{"compound": "C49 zirconium disilicide (010)/monoclinic HZO (001) [ferroelectric hafnia (100)], lattice match 2", "method": "ML-r²SCAN+rVV10", "remark": "this method failed a lab check", "work of separation [J/m²]": 2.28}
{"compound": "P63/mmc AuSn(10-11) on P42/mnm ZnSb2O6(101)", "method": "ML-r²SCAN+rVV10", "remark": "this method failed a lab check", "work of separation [J/m²]": 1.32}
{"compound": "trigonal magnesium bromide (0001)/AgSe2 (110) (Pa-3)", "method": "ML-r²SCAN+rVV10", "remark": "this method failed a lab check", "work of separation [J/m²]": 0.20}
{"compound": "cubic boron nitride (110)/orthorhombic InGaN2 (010) [wurtzite (10-10)]", "method": "ML-r²SCAN+rVV10", "remark": "this method failed a lab check", "work of separation [J/m²]": 1.25}